Machine-learning estimates, not calculations

| compound | functional | remark | work of separation [J/m²] |
|---|---|---|---|
| A15 trichromium silicide (110) deposited on cubic cadmium telluride (100) | ML-r2SCAN+rVV10 | this method failed a lab check: work of separation | 2.57 |
| Pm-3m ScPd3(111) on P212121 Rb2S5(001) | ML-r2SCAN+rVV10 | this method failed a lab check: work of separation | 1.54 |
| cubic Ta3Al2C(100) deposited on cubic MgAg(100) | ML-r2SCAN+rVV10 | - | 2.63 |
| orthorhombic zirconium monosilicide (010) deposited on orthorhombic YCuS2(100) | ML-r2SCAN+rVV10 | this method failed a lab check: work of separation | 0.89 |
| orthorhombic SrSn(001) deposited on body-centered cubic sodium(110) | ML-r2SCAN+rVV10 | - | 0.72 |
| orthorhombic hafnium monosilicide (001) deposited on orthorhombic iron monoboride (210) | ML-r2SCAN+rVV10 | - | 2.69 |
| rhombohedral RbNdSe2(0001) deposited on monoclinic yttrium niobate (010) | ML-r2SCAN+rVV10 | - | 0.27 |
| CuAu-I-type platinum manganese (110) deposited on anosovite-type tantalum(V) nitride (001) | ML-r2SCAN+rVV10 | this method failed a lab check: work of separation | 2.38 |
| tetragonal dimolybdenum boride (101) deposited on half-Heusler yttrium platinum antimonide (110) | ML-r2SCAN+rVV10 | this method failed a lab check: work of separation | 3.1 |
| cubic FeNi3(111) deposited on bcc chromium(100) | ML-r2SCAN+rVV10 | - | 4.07 |
| orthorhombic Y4C5(110) deposited on trigonal Sb2Te(0001) | ML-r2SCAN+rVV10 | - | 1.01 |
| Im-3m Ta(100) on P4/mbm YB4(001) | ML-r2SCAN+rVV10 | - | 6.33 |
| trigonal Cs2PtC2(11-20) deposited on trigonal MgO2H2(0001) | ML-r2SCAN+rVV10 | - | 0.4 |
| H-phase Ti2AlN(0001) deposited on hexagonal technetium(0001) | ML-r2SCAN+rVV10 | - | 5.27 |
| cubic LiZn(110) deposited on chalcopyrite-type zinc tin antimonide (110) | ML-r2SCAN+rVV10 | this method failed a lab check: work of separation | 1.54 |
| A15 tungsten(111) deposited on cubic Nb3Pt(111) | ML-r2SCAN+rVV10 | - | 6.39 |
| Pm-3m SrHg(110) on C2 BaTi2O5(001) | ML-r2SCAN+rVV10 | this method failed a lab check: work of separation | 0.98 |
| C2/m NbTe2(20-1) on R-3m CdCl2(0001) | ML-r2SCAN+rVV10 | this method failed a lab check: work of separation | 0.25 |
| Cmcm ZrSi2(010) on I4/mcm Co2B(101) | ML-r2SCAN+rVV10 | - | 4.44 |
| Pmmn Cu3Al(021) on R-3c AlF3(10-11) | ML-r2SCAN+rVV10 | this method failed a lab check: work of separation | 0.53 |
| C49 zirconium disilicide (021) deposited on body-centered cubic vanadium(100) | ML-r2SCAN+rVV10 | - | 4.08 |
| Pmn21 WTe2(001) on P63/mmc Zr(10-10) | ML-r2SCAN+rVV10 | - | 1.67 |
| I4/mmm Pt2Si(101) on Im-3m W(100) | ML-r2SCAN+rVV10 | - | 4.09 |
| rhombohedral trinickel diselenide (01-12) deposited on tetragonal magnesium fluoride (110) | ML-r2SCAN+rVV10 | this method failed a lab check: work of separation | 0.25 |